1. Zr2Pd2Pt (P4/mbm): ML-DFT (r2SCAN) real dielectric function ε1(633 nm) 3.4
2. Sr2PCl (R-3m): ML-DFT (r2SCAN) electron effective mass for density of states calculations 1.11 m₀
3. Ca2Sn5 (Pmmn): ML-DFT (r2SCAN) real dielectric function ε1(633 nm) -16.8
4. Cu3Au(111) on Li2SiO3(100) (lithium metasilicate structure): ML-r²SCAN+rVV10 equilibrium interfacial distance d0 2.39 Å
5. NaLiMgSe2 (P-1), 300 K: ML-DFT (r2SCAN) lattice heat diffusivity 0.82 mm²/s
6. SnCo5Ga6 (Immm): ML-DFT (r2SCAN) cohesive energy Ec 3.74 eV atom⁻¹
7. NaF (Fm-3m), at 300 K: ML-DFT (r2SCAN) 50% quantile of the κL-weighted phonon frequency distribution 137 cm-1
8. Nd3ScZn2Pt2O12 (R3c): ML-hybrid DFT (HSE06) clamped-ion polarisability 33.3 Å³ per formula unit